Machine-learning estimates, not calculations

crystal  symmetry  case  theory  result
wurtzite aluminum nitride  -  Sr-on-Al substitution next to a Na-on-Al substitution  ML-HSE06  binding energy (positive if they attract) (Na_Al(-1) + Sr_Al(-1) → Na_Al–Sr_Al(-2)) 0.13 eV
β-gallium oxide  No. 12  Y-on-Ga substitution next to a F-on-O substitution  ML-predicted HSE06  binding energy (positive if they attract) (Fermi level at the host's own trapped hole's level) 0.16 eV
baddeleyite-type hafnium oxide  -  Hf-on-O antisite defect next to an Al-on-Hf substitution  ML-HSE06  binding energy (positive if they attract) (Al_Hf(-1) + Hf_O(+1) → Al_Hf–Hf_O(0)) 2.23 eV
alpha-alumina  -  Ge-on-Al substitution next to an Ag-on-Al substitution  ML-HSE06  binding energy (positive if they attract) (Ag_Al(-1) + Ge_Al(+1) → Ag_Al–Ge_Al(0)) 0.7 eV
zinc-blende Si0.5Ge0.5  No. 216  P-on-Si substitution next to a N-on-Si substitution, ordered alloy phase  estimated HSE06  binding energy (positive if they attract) (Fermi level at the valence band's top) -0.18 eV
4H-silicon carbide  -  interstitial Cl next to a Sb-on-C substitution  ML-predicted HSE06  binding energy (positive if they attract) (Sb_C(+1) + Cl_i(-1) → Sb_C–Cl_i(0)) 0.72 eV
hexagonal gallium nitride  -  Se-on-N substitution next to an As-on-Ga substitution  surrogate HSE06  binding energy (positive if they attract) (As_Ga(0) + Se_N(+1) → As_Ga–Se_N(+1)) 0.57 eV
B4 zinc oxide  -  interstitial Fe next to a Ge-on-Zn substitution  ML-predicted HSE06  binding energy (positive if they attract) (Fermi level at the conduction band's bottom) 0.51 eV
zirconium silicate (ZrSiO4)  No. 141  interstitial H next to a W-on-Zr substitution  ML-HSE06  binding energy (positive if they attract) (W_Zr(+1) + H_i(+1) → W_Zr–H_i(+2)) -0.19 eV
bixbyite In2O3  Ia-3  Be on In's site next to Ti on In's site  ML-predicted HSE06  binding energy (positive if they attract) (Be_In(-1) + Ti_In(+1) → Be_In–Ti_In(0)) 0.48 eV
alpha-quartz silica  No. 154  interstitial N next to a P-on-Si substitution  ML-HSE06  binding energy (positive if they attract) (P_Si(+1) + N_i(+1) → P_Si–N_i(+2)) -1.38 eV
monoclinic zirconia  -  Re-on-Zr substitution next to a La-on-Zr substitution  ML-estimated HSE06  binding energy (positive if they attract) (La_Zr(-1) + Re_Zr(+1) → La_Zr–Re_Zr(0)) 0.41 eV